Estimates, from a fitted model

Columns: ML-estimated band-gap energy [eV]; ML-estimated ΔH_f [eV per atom]; ML-estimated thermal conductivity [W/(m K)]
RbTlSe2 | 1.66, -0.75, 0.61
Sr8.007Ge2.043Bi7.949Se20.4S3.6 | 0.77, -1.1, 0.53
H0.1Ag2.9TaO4 | 2.15, -1.4, 1.15
K4Ge2Se5 | 2.42, -1.1, 0.92
BeTe3Cl14 | 3.27, -0.9, 0.63
ZrC0.02Si0.98O4 | 7.09, -3.5, 11.7
BaAgSF | 2.79, -2.2, 1.30
BaZnSiS4 | 4.25, -1.5, 1.26
K3MoO4F (Pnma) | 4.61, -2.3, 1.35
CrSCl | 1.62, -1.2, 6.5
Cd0.25Hg0.75Te | 0.13, -0.23, 1.07
Cs2PdBr4.6Cl1.4 | 1.60, -1.2, 0.56
K2Ga3AgSe6 | 1.94, -0.9, 0.71
Ba8Tm12Al3Fe7O41 | 2.33, -3.2, 2.32
Ag2Ge0.1Si0.9S3 | 2.59, -0.47, 0.243
Dy3Si0.9Sn0.1Al0.5S7 | 2.57, -1.9, 1.00
Cs0.03FRb0.97 | 10.10, -2.9, 1.66
Cr0.6Fe0.4HO2 | 2.01, -1.7, 5.5
Na2SH4O6 | 6.96, -1.5, 1.31
BaAlCuS3 | 2.94, -1.6, 0.95
Dy0.8Y0.2Mo6O8 | 1.08, -2.0, 2.91
GdCoTe3 | 0.15, -0.8, 1.38
SnFeBO4 | 2.28, -2.0, 2.90
Cl1.36H15.64O16 | 6.51, -0.59, 1.51
CuHgTeBr | 1.78, -0.36, 0.70
H3Bi | 2.29, 0.28, 4.12
FeSiS3 | 1.78, -0.76, 2.99
KBr0.3I0.7 (Fm-3m) | 6.02, -1.8, 1.93
Na2ZnGe2Te6 | 1.09, -0.45, 0.69
B6Sb0.2As0.8 (R-3m) | 3.18, -0.21, 42.3
GeSe4Zn2 | 2.11, -0.64, 2.66
Al0.27In0.73As | 0.99, -0.37, 6.9